Estimates for ideal, clean interfaces

Compound, Functional, Remark, Work of separation [J/m²]
Pt(110) [Fm-3m]/Os(0001) [P6_3/mmc] interface, ML-r²SCAN+rVV10, -, 4.61
Cu(111) [Fm-3m]/VTc(111) [Pm-3m] interface, ML-r²SCAN+rVV10, -, 3.76
Ta(100) [Im-3m]/Bi2O2Se(112) [I4/mmm] interface, ML-r²SCAN+rVV10, this method failed a lab check: work of separation, 3.39
Ir(001) on MoN(0001) (δ-MoN structure), ML-r²SCAN+rVV10, "this method has passed no lab check, and failed one on pairs that react", 3.97
Bi2GeTe4(0001) [R-3m]/PtF4(100) [Fdd2] interface, ML-r²SCAN+rVV10, -, 0.77
Sr(001)/CoSi2(110), ML-r²SCAN+rVV10, "this method has passed no lab check, and failed one on pairs that react", 1.88
TiRu(100) [Pm-3m]/YGe(001) [Cmcm] interface, ML-r²SCAN+rVV10, -, 3.52
Li(111) [Im-3m]/VTc(111) [Pm-3m] interface, ML-r²SCAN+rVV10, -, 2.65
Hf2Ge(211) [I4/mcm]/Cr(110) [Im-3m] interface, ML-r²SCAN+rVV10, -, 3.37
P63/mmc NiSb(10-10) on Fm-3m NaBr(100), ML-r²SCAN+rVV10, this method failed a lab check: work of separation, 0.22
Zr2InN(0001) [P6_3/mmc]/WC(10-10) [P-6m2] interface, ML-r²SCAN+rVV10, -, 5.56
La(111)/Ta2O5(110), ML-r²SCAN+rVV10, this method failed a lab check: a work of adhesion's change between two substrates, 2.43
Te(10-10) [P3_121]/SnTe(100) [Fm-3m] interface, ML-r²SCAN+rVV10, -, 0.36
Tl(0001)/ReB2(11−20), ML-r²SCAN+rVV10, "this method has passed no lab check, and failed one on pairs that react", 1.99
Dy(10-10) [P6_3/mmc]/Ba2HfS4(001) [I4/mmm] interface, ML-r²SCAN+rVV10, this method failed a lab check: work of separation, 1.15
Ir(001)/VC(001), ML-r²SCAN+rVV10, "this method has passed no lab check, and failed one on pairs that react", 3.83
SrY2O4(100) [Pnma]/InGaO3(0001) [P6_3/mmc] interface, ML-r²SCAN+rVV10, -, 2.2
ZrRh3(111) [Pm-3m]/MnPt(101) [P4/mmm] interface, ML-r²SCAN+rVV10, -, 4.43
Fe3O4(100) [Fd-3m]/Co2MnGe(100) [Fm-3m] interface, ML-r²SCAN+rVV10, -, 3.08
TaSi2(10-10) [P6_422]/YIr2(111) [Fd-3m] interface, ML-r²SCAN+rVV10, -, 4.56
Pd2Si(0001) [P-62m]/YOF(01-12) [R-3m] interface, ML-r²SCAN+rVV10, this method failed a lab check: work of separation, 0.94
CoGe(001) [C2/m]/Co(111) [Fm-3m] interface, ML-r²SCAN+rVV10, -, 3.22
Co2Si(101) [Pnma]/ZrSi2(021) [Cmcm] interface, ML-r²SCAN+rVV10, -, 4.19
InGaP2(001) [P-4m2] [zincblende (100)]/LiF(100) [Fm-3m] interface, ML-r²SCAN+rVV10, -, 0.37
Y2BiO2(101) [I4/mmm]/RuAl(110) [Pm-3m] interface, ML-r²SCAN+rVV10, -, 1.66
NiAl(110) on KMgF3(110) (cubic perovskite structure), ML-r²SCAN+rVV10, this method failed a lab check: a work of adhesion's change between two substrates, 0.55
NiB(010) [Cmcm]/NbSe2(0001) [P6_3/mmc] interface, ML-r²SCAN+rVV10, -, 1.28
P63/mmc Ho(10-10) on Fm-3m ScB12(100), ML-r²SCAN+rVV10, -, 4
Zr5Si3(0001) [P6_3/mcm]/WC(10-11) [P-6m2] interface, ML-r²SCAN+rVV10, -, 4.13
Ca3Ti2O7(100) [Cmc2_1]/Cu3TaS4(110) [P-43m] interface, ML-r²SCAN+rVV10, -, 0.8
NdZn(100) [Pm-3m]/Pd2Si(11-21) [P-62m] interface, ML-r²SCAN+rVV10, -, 2.76
Ra(110) [Im-3m]/PtSn2(110) [Fm-3m] interface, ML-r²SCAN+rVV10, -, 1.55